# Learned estimates of DFT results for possibly hypothetical materials (not calculations)

* sodium nickel rhodium fluoride Na₂NiRhF₈ in P2/m, no. 10: ML-r2SCAN+U formation enthalpy -2.29 eV/atom
* CuPtBiO6 in P-31c: ML-r2SCAN meta-GGA formation enthalpy -0.64 eV/atom
* potassium metavanadate in P2₁/c, no. 14: ML-r2SCAN+rVV10 formation enthalpy -2.55 eV/atom
* Be₃Fe₃VSi₂O₁₄ in P321, no. 150: ML-r2SCAN+U and HSE06 optical permittivity ε_opt 3.69
* aluminum copper gallium oxide AlCu₃Ga₄O₁₂ in Im3̄, no. 204: ML-r2SCAN meta-GGA predicted energy gap 1.16 eV
* amorphous SiYTiOxNy (Si:Y:Ti = 77:18:5, O:N = 83:17): an ML model of a learned potential density (d) 2.96 g/cm3
* beryllium gallium nitride Be₃Ga₂N₄ in P6₃/mmc, no. 194, point defect F_{N}: an ML model of the study of a defect (r2SCAN, against HSE06's band edges) (remark: further charges may be stable) defect formation energy at mid-gap under the most favorable growth conditions 1.29 eV
* CdGa₄As₄Se in R3m, no. 160: ML-r2SCAN meta-GGA optical dielectric constant calculated with r2SCAN 10.8
* amorphous SiO2/HfO2 with an oxide layer of 75% B and 25% Gd: ML-r2SCAN meta-GGA (remark: a learned potential made the glass; this method failed a lab check; the HfO2 is largely crystalline) threshold-voltage change (ΔVTH) -0.263 V
* SrCa₂Cu intermetallic in Cmcm, no. 63, (001) face: ML-r2SCAN meta-GGA work function 2.73 eV
* Hf₆Mn₃Nb₄Ni₂N₂₀ in I4̄2m, no. 121: ML-r2SCAN meta-GGA shear elastic modulus 125 GPa
* Gd₂Ni₉Al₁₆ intermetallic in Immm, no. 71: ML-r2SCAN meta-GGA predicted energy gap 0.00 eV